Surrogate-model predictions

## HfSiO4 (I41/amd), Mg on Hf's site next to Zr on Si's site
ML-estimated hybrid DFT (HSE06) results
remark: shallow levels aren't counted
transition level above valence band (-1/-2): 1.25 eV

## hexagonal La2O3 (P-3m1), B on La's site next to Zr on La's site
surrogate hybrid DFT (HSE06) results
binding energy (positive if they attract) (B_La(-2) + Zr_La(+1) → B_La–Zr_La(-1)): 0.68 eV

## sinoite (Si2N2O), P-Na pair (P_Si–Na_Si)
ML-predicted hybrid DFT (HSE06) results
remark: shallow levels aren't counted
transition level above valence band (0/-1): 1.96 eV

## 2H-WS2, Li-Si pair (Li_i–Si_W)
ML-predicted hybrid DFT (HSE06) results
binding energy (positive if they attract) (Fermi level at mid-gap): 1.28 eV

## zinc-blende InP (F-43m), Mg on In's site next to Ni on In's site
ML-estimated hybrid DFT (HSE06) results
binding energy (positive if they attract) (Mg_In(-1) + Ni_In(0) → Mg_In–Ni_In(-1)): 0.08 eV

## 2H-MoS2 (P63/mmc), Ca on Mo's site next to Se on S's site
estimated hybrid DFT (HSE06) results
binding energy (positive if they attract) (Ca_Mo(-1) + Se_S(0) → Ca_Mo–Se_S(-1)): 0.12 eV

## wurtzite GaN (P63mc), Sb-N pair (Sb_Ga–N_Ga)
ML-estimated hybrid DFT (HSE06) results
binding energy (positive if they attract) (N_Ga(-1) + Sb_Ga(+2) → N_Ga–Sb_Ga(+1)): 1.63 eV

## wurtzite ZnO, vacancy-P pair (v_O–P_Zn)
ML-estimated hybrid DFT (HSE06) results
binding energy (positive if they attract) (P_Zn(+1) + v_O(0) → P_Zn–v_O(+1)): 0.21 eV

## α-quartz GeO2, Zn-Na pair (Zn_Ge–Na_Ge)
ML-predicted hybrid DFT (HSE06) results
binding energy (positive if they attract) (Fermi level at the conduction band's bottom): -2.64 eV

## ordered crystalline InGaZnO4 (P2/m), H diffusing interstitially, singly negative
ML-DFT (r2SCAN) results
migration barrier: 0.91 eV

## C (Fd-3m), Mg migration by the vacancy mechanism, diamond-cubic, on C's site, paired with a vacancy of C, charge +2
ML-DFT (r2SCAN) results
migration barrier: 7.42 eV

## ZrO2 (P21/c), Sn migration by the interstitial mechanism, monoclinic, charge +2
ML-predicted hybrid DFT (HSE06) results
migration barrier: 2.41 eV

## HfZrO4 (Pc), La-As pair (La_Zr–As_O), an ordered alloy
ML-estimated hybrid DFT (HSE06) results
binding energy (positive if they attract) (As_O(+3) + La_Zr(-1) → As_O–La_Zr(+2)): 0.95 eV

## theta-Al2O3, Si-C pair (Si_Al–C_O)
estimated hybrid DFT (HSE06) results
binding energy (positive if they attract) (C_O(0) + Si_Al(+1) → C_O–Si_Al(+1)): 0.54 eV

## diamond cubic Si, B-Ag pair (B_Si–Ag_Si)
ML-estimated hybrid DFT (HSE06) results
binding energy (positive if they attract) (Ag_Si(+1) + B_Si(-1) + h⁺ → Ag_Si–B_Si(+1)): 0.73 eV

## rutile SnO2 (P42/mnm), N-Fe pair (N_O–Fe_Sn)
ML-predicted hybrid DFT (HSE06) results
binding energy (positive if they attract) (Fe_Sn(0) + N_O(+4) → Fe_Sn–N_O(+4)): 0.83 eV

## rutile TiO2 (P42/mnm), Sn on Ti's site next to Zn on Ti's site
estimated hybrid DFT (HSE06) results
binding energy (positive if they attract) (Sn_Ti(0) + Zn_Ti(+1) → Sn_Ti–Zn_Ti(+1)): 0.08 eV

## wurtzite AlN, H-Mn pair (H_i–Mn_Al)
ML-estimated hybrid DFT (HSE06) results
binding energy (positive if they attract) (between neutral defects): 3.09 eV

## cuprite (Cu2O), K-Cd pair (K_i–Cd_Cu)
surrogate hybrid DFT (HSE06) results
remark: shallow levels aren't counted
transition level below conduction band (+2/+1): 1.04 eV

## alpha-quartz SiO2 (P3221), vacancy-Zn pair (v_O–Zn_Si)
ML-predicted hybrid DFT (HSE06) results
remark: shallow levels aren't counted
transition level below conduction band (+2/+1): 7.59 eV

## cubic Sc2O3, Be-K pair (Be_i–K_Sc)
ML-predicted hybrid DFT (HSE06) results
binding energy (positive if they attract) (K_Sc(+1) + Be_i(+2) → K_Sc–Be_i(+3)): -0.03 eV

## HfO2 (Pca21), K-vacancy pair (K_i–v_Hf)
surrogate hybrid DFT (HSE06) results
remark: shallow levels aren't counted
transition level above valence band (+1/-1): 1.46 eV

## C-type Y2O3, Na-Ti pair (Na_i–Ti_Y)
surrogate hybrid DFT (HSE06) results
remark: shallow levels aren't counted
transition level below conduction band (0/-1): 0.03 eV

## zincblende SiGe, C-Ag pair (C_Si–Ag_Ge), an ordered alloy
surrogate hybrid DFT (HSE06) results
binding energy (positive if they attract) (Fermi level at mid-gap): 0.71 eV

## 4H-SiC, S-K pair (S_Si–K_C)
surrogate hybrid DFT (HSE06) results
binding energy (positive if they attract) (K_C(+2) + S_Si(+2) → K_C–S_Si(+4)): 0.14 eV

## zinc-blende GaAs (F-43m), interstitial Li next to interstitial vanadium (V, which isn't a vacancy)
ML-predicted hybrid DFT (HSE06) results
binding energy (positive if they attract) (Li_i(+1) + vanadium_i(+2) → Li_i–vanadium_i(+3)): -0.45 eV

## zincblende CdTe (F-43m), W diffusing interstitially, net charge 0
ML-hybrid DFT (HSE06) results
migration barrier: 1.01 eV

## ZnTe (F-43m), S migration by the vacancy mechanism, zinc-blende, on Te's site, paired with a vacancy of Te, charge 0
ML-estimated DFT (r2SCAN) results
migration barrier: 1.93 eV

## zincblende ZnSe, F-O pair (F_i–O_Se)
estimated hybrid DFT (HSE06) results
binding energy (positive if they attract) (O_Se(0) + F_i(0) → O_Se–F_i(0)): 0.48 eV

## ceria (CeO2) (Fm-3m), oxygen vacancy adjacent to manganese replacing cerium
surrogate hybrid DFT (HSE06) results
remark: shallow levels aren't counted
transition level above valence band (+4/+3): 0.49 eV

## In2O3 (Ia-3), Br migration by the interstitial mechanism, bixbyite, charge +3
surrogate DFT (r2SCAN) results
migration barrier: 1.49 eV

## β-Ga2O3, vacancy-La pair (v_O–La_Ga)
surrogate hybrid DFT (HSE06) results
remark: shallow levels aren't counted
transition level above valence band (+2/0): 3.02 eV